According to ML-r2SCAN+U, Tl2FeAg4HgF12 (R3m) has a specific heat capacity at constant volume c_V (T = 298 K) of 0.348 J g⁻¹ K⁻¹.
At the ML-r2SCAN meta-GGA level, B₂MgO₆Si (R3̄, rhombohedral) shows a specific heat capacity at constant volume c_V (T = 298 K) of 0.825 J g⁻¹ K⁻¹.
According to ML-r2SCAN meta-GGA, PtAg3 (Pm-3m) has a specific heat capacity at constant volume c_V (T = 298 K) of 0.186 J g⁻¹ K⁻¹.
According to ML-r2SCAN meta-GGA, GaS2 (Pnnm) has a specific heat capacity at constant volume c_V (T = 298 K) of 0.508 J g⁻¹ K⁻¹.
At the ML-r2SCAN meta-GGA level, Dy₆Ge₂NaRbS₁₄ (Ama2, orthorhombic) shows a specific heat capacity at constant volume c_V (T = 298 K) of 0.325 J g⁻¹ K⁻¹.
According to ML-r2SCAN+rVV10, H₈KO₂S₅Sn₆ (C2/c, monoclinic) has a specific heat capacity at constant volume c_V (T = 298 K) of 0.412 J g⁻¹ K⁻¹.
At the ML-r2SCAN meta-GGA level, C₂Ru₃Si (P6₃/mmc, hexagonal) shows a specific heat capacity at constant volume c_V (T = 298 K) of 0.338 J g⁻¹ K⁻¹.
At the ML-r2SCAN meta-GGA level, Al₇Ca₇Ge₇H₈Li (Ima2, orthorhombic) shows a specific heat capacity at constant volume c_V (T = 298 K) of 0.575 J g⁻¹ K⁻¹.
At the ML-r2SCAN+rVV10 level, Al₂CoSe₂Te₂ (P1, triclinic) shows a specific heat capacity at constant volume c_V (T = 298 K) of 0.306 J g⁻¹ K⁻¹.
According to ML-r2SCAN meta-GGA, AlCr₃Mn₂S₈ (R3̄m, rhombohedral) has a specific heat capacity at constant volume c_V (T = 298 K) of 0.560 J g⁻¹ K⁻¹.
According to ML-r2SCAN meta-GGA, Sc3Ge2SbTe8 (C2/m) has a specific heat capacity at constant volume c_V (T = 298 K) of 0.239 J g⁻¹ K⁻¹.
According to ML-r2SCAN meta-GGA, O₃₃Ta₁₂W (C2, monoclinic) has a specific heat capacity at constant volume c_V (T = 298 K) of 0.297 J g⁻¹ K⁻¹.
According to ML-r2SCAN meta-GGA, BaMg₂O₁₃Pb₃Zn₃Zr₂ (P1̄, triclinic) has a specific heat capacity at constant volume c_V (T = 298 K) of 0.353 J g⁻¹ K⁻¹.
At the ML-r2SCAN+U level, FeLaS₄ (P1̄, triclinic) shows a specific heat capacity at constant volume c_V (T = 298 K) of 0.418 J g⁻¹ K⁻¹.
At the ML-r2SCAN meta-GGA level, C₄Fr₂N₄Pt (Pccn, orthorhombic) shows a specific heat capacity at constant volume c_V (T = 298 K) of 0.300 J g⁻¹ K⁻¹.
At the ML-r2SCAN+U level, MnO₆TeZn (P3̄1c, trigonal) shows a specific heat capacity at constant volume c_V (T = 298 K) of 0.467 J g⁻¹ K⁻¹.
At the ML-r2SCAN+U level, NbNi₂O₆Sb (R3m, rhombohedral) shows a specific heat capacity at constant volume c_V (T = 298 K) of 0.458 J g⁻¹ K⁻¹.
According to ML-r2SCAN meta-GGA, AlH₃O₃ (P2₁2₁2₁, orthorhombic) has a specific heat capacity at constant volume c_V (T = 298 K) of 1.07 J g⁻¹ K⁻¹.
At the ML-r2SCAN+rVV10 level, Ag₂CdSSe₃Si (R3c, rhombohedral) shows a specific heat capacity at constant volume c_V (T = 298 K) of 0.297 J g⁻¹ K⁻¹.
At the ML-r2SCAN+rVV10 level, C₈MgO₄Zn₄ (P2/c, monoclinic) shows a specific heat capacity at constant volume c_V (T = 298 K) of 0.583 J g⁻¹ K⁻¹.
According to ML-r2SCAN meta-GGA, CK₃O₈V (Cm, monoclinic) has a specific heat capacity at constant volume c_V (T = 298 K) of 0.764 J g⁻¹ K⁻¹.
At the ML-r2SCAN meta-GGA level, Cr₃GaMn₂S₈ (R3̄m, rhombohedral) shows a specific heat capacity at constant volume c_V (T = 298 K) of 0.525 J g⁻¹ K⁻¹.
At the ML-r2SCAN+rVV10 level, Al₂As₄CaSr₂ (P1, triclinic) shows a specific heat capacity at constant volume c_V (T = 298 K) of 0.366 J g⁻¹ K⁻¹.
According to ML-r2SCAN+U, Mn₄O₈Sr (C2/m, monoclinic) has a specific heat capacity at constant volume c_V (T = 298 K) of 0.550 J g⁻¹ K⁻¹.
According to ML-r2SCAN+rVV10, Au₃Cd₃La₃MgS₆Se₄ (P4mm, tetragonal) has a specific heat capacity at constant volume c_V (T = 298 K) of 0.250 J g⁻¹ K⁻¹.
According to ML-r2SCAN+rVV10, Al₄BaO₈Sr (Immm, orthorhombic) has a specific heat capacity at constant volume c_V (T = 298 K) of 0.531 J g⁻¹ K⁻¹.
According to ML-r2SCAN meta-GGA, NaLiSe (P4/nmm) has a specific heat capacity at constant volume c_V (T = 298 K) of 0.629 J g⁻¹ K⁻¹.
At the ML-r2SCAN meta-GGA level, Li3Al2Ga3Ge8 (P4/mmm) shows a specific heat capacity at constant volume c_V (T = 298 K) of 0.421 J g⁻¹ K⁻¹.
At the ML-r2SCAN meta-GGA level, F₆K₂Ru (Pc, monoclinic) shows a specific heat capacity at constant volume c_V (T = 298 K) of 0.666 J g⁻¹ K⁻¹.
At the ML-r2SCAN+U level, AsMoNiO₆ (P4₂nm, tetragonal) shows a specific heat capacity at constant volume c_V (T = 298 K) of 0.495 J g⁻¹ K⁻¹.
At the ML-r2SCAN meta-GGA level, HgZnSeS (P3m1) shows a specific heat capacity at constant volume c_V (T = 298 K) of 0.250 J g⁻¹ K⁻¹.
According to ML-r2SCAN meta-GGA, Pd₂Sb (Pnma, orthorhombic) has a specific heat capacity at constant volume c_V (T = 298 K) of 0.219 J g⁻¹ K⁻¹.